Estimates, from a fitted model

# ML-estimated static dielectric constant; ML-estimated elastic modulus E [GPa]; ML-estimated highest Γ-point phonon frequency [cm⁻¹]
SbBr5 is 6.0 11.8 270
Sr4GdB3O10 is 10.7 100 1300
Al2GeSe is 12.2 79 390
BaSiSnS5 is 11.5 45.5 550
SrVO2N is 18.4 116 970
Bi3.88Al0.12Si3O12 is 15.5 119 990
BiMnAsO6 is 28.1 157 770
Mg2W3O8 is 12.3 220 810
AlErO3 is 15.6 304 730
Ca0.92Sr0.08MnO3 is 39.8 247 740
Ba2EuTaO6 is 36.1 174 760
BaCa(MoO4)2 is 9.8 79 910
SrLi3VO5 is 9.3 101 870
RbBiSe2O8 is 17.8 50.0 900
BaLi4(BO3)2 is 8.6 80 1300
CeTiNbO6 is 38.4 157 840